Wherever a method is named below, the value is a machine-learned estimate of what it would give, not a calculation or measurement. Some random noise has been added.

For the Cu(111)/corundum-type Al2O3(0001) junction incorporating 8.9 atoms/nm² of Cl (remark: not checked against measurements), the ML-estimated r2SCAN relaxed work of separation is 0.39 J/m2.
The pairwise binding energy that ML-estimated HSE06 assigns to one Mg atom in place of a host La atom paired with a vacancy left by a missing Al atom at nearest-neighbour distance in rhombohedral LaAlO3 (remark: all defects neutral) is 0.2 eV.
Our ML-estimated r2SCAN estimate of the relaxed work of adhesion for a layer of Nb(110) on a substrate of YF3(010) (β-YF3 structure) with F at 0.58 monolayer coverage sandwiched between them (remark: not checked against measurements) is about 0.42 J/m².
We report the ML-estimated r2SCAN work of separation after relaxation for a layer of W(110) on a substrate of SiO2(0001) (quartz structure) with S impurities at 9.7e14 cm⁻² sandwiched between them (remark: not checked against measurements) as about 0.13 J/m².
At the ML-estimated HSE06 level, the binding energy (energy released when two neutral defects form a neutral pair) for a defect pair in Si (Fd-3m) with the Co_i defect next to a substitutional P atom is 0.3 eV.
When the defect in Si (Fd-3m) made by adding the Mo interstitial to a complex of one vacancy and two P on adjoining lattice sites (remark: all defects neutral) is treated with ML-estimated HSE06, the interstitial-to-cluster binding energy is 3.00 eV.
